interface of GaP$_{0.875}$As$_{0.125}$ with In$_{0.125}$Al$_{0.125}$Ga$_{0.75}$P, coherently strained to (001)-oriented GaP by ML-HSE06 with spin–orbit coupling (remark: this method failed a lab check) => VBO (first layer − the second layer) 0.10 eV
interface of Ge$_{0.75}$Si$_{0.25}$ with Al, coherently strained to (001)-oriented Ge by ML-HSE06 with spin–orbit coupling (remark: this method failed a lab check) => VBO (first layer − the second layer) 0.66 eV
interface of In$_{0.375}$Ga$_{0.625}$As$_{0.6875}$Sb$_{0.3125}$ with In$_{0.5625}$Ga$_{0.4375}$As$_{0.8125}$Sb$_{0.1875}$, coherently strained to (001)-oriented Hg$_{0.625}$Cd$_{0.375}$S by ML-HSE06 with spin–orbit coupling (remark: this method failed a lab check) => VBO (first layer − the second layer) 0.10 eV
interface of In$_{0.75}$Al$_{0.25}$As$_{0.9375}$P$_{0.0625}$ with Ga$_{0.9375}$In$_{0.0625}$Sb, coherently strained to (110)-oriented GaSb by ML-HSE06 with spin–orbit coupling (remark: this method failed a lab check) => VBO (first layer − the second layer) -0.71 eV
GaAs0.25P0.75/CdS on InP(110) by ML-HSE06 with spin–orbit coupling (remark: this method failed a lab check) => VBO (first layer − the second layer) 1.31 eV
interface of Mg$_{0.0625}$Zn$_{0.9375}$Se with In$_{0.125}$Ga$_{0.875}$As$_{0.6875}$Sb$_{0.3125}$, coherently strained to (110)-oriented Ge by ML-HSE06 with spin–orbit coupling (remark: this method failed a lab check) => VBO (first layer − the second layer) -1.57 eV
In0.6875Ga0.3125As/In0.125Al0.4375Ga0.4375P on InP(001) by ML-HSE06 with spin–orbit coupling (remark: this method failed a lab check) => VBO (first layer − the second layer) 0.37 eV
interface of Al$_{0.75}$Ga$_{0.25}$As$_{0.375}$P$_{0.4375}$Sb$_{0.1875}$ with ZnTe$_{0.3125}$Se$_{0.6875}$, coherently strained to (110)-oriented GaAs by ML-HSE06 with spin–orbit coupling (remark: this method failed a lab check) => VBO (first layer − the second layer) 0.20 eV
In0.25Ga0.75As0.3125Sb0.6875/In0.75Ga0.25As on InP0.5Sb0.5(110) by ML-HSE06 with spin–orbit coupling (remark: this method failed a lab check) => VBO (first layer − the second layer) 0.39 eV
interface of In$_{0.1875}$Ga$_{0.8125}$As$_{0.5625}$P$_{0.4375}$ with Ga$_{0.5625}$Al$_{0.4375}$As, coherently strained to (001)-oriented InP by ML-HSE06 with spin–orbit coupling (remark: this method failed a lab check) => VBO (first layer − the second layer) 0.10 eV
interface of Al$_{0.8125}$In$_{0.1875}$As with AlP$_{0.125}$As$_{0.875}$, coherently strained to (001)-oriented GaAs by ML-HSE06 with spin–orbit coupling (remark: this method failed a lab check) => VBO (first layer − the second layer) 0.24 eV
interface of Ge$_{0.90625}$Si$_{0.09375}$ with Ge$_{0.59375}$Si$_{0.40625}$, coherently strained to (001)-oriented Si by ML-HSE06 with spin–orbit coupling (remark: this method failed a lab check) => VBO (first layer − the second layer) 0.33 eV
interface of Ga$_{0.5}$In$_{0.5}$As with InP$_{0.75}$As$_{0.25}$, coherently strained to (001)-oriented In$_{0.125}$Al$_{0.875}$As by ML-HSE06 with spin–orbit coupling (remark: this method failed a lab check) => VBO (first layer − the second layer) 0.27 eV
interface of GaSb with Hg$_{0.5625}$Zn$_{0.4375}$S$_{0.8125}$Te$_{0.1875}$, coherently strained to (001)-oriented In$_{0.9375}$Al$_{0.0625}$As by ML-HSE06 with spin–orbit coupling (remark: this method failed a lab check) => VBO (first layer − the second layer) 0.91 eV
In0.5Ga0.5As/Al0.8125Ga0.1875As0.25Sb0.75 on InP(001) by ML-HSE06 with spin–orbit coupling (remark: this method failed a lab check) => VBO (first layer − the second layer) -0.31 eV
interface of ZnTe$_{0.125}$S$_{0.875}$ with GaAs, coherently strained to (001)-oriented GaP by ML-HSE06 with spin–orbit coupling (remark: this method failed a lab check) => VBO (first layer − the second layer) -1.14 eV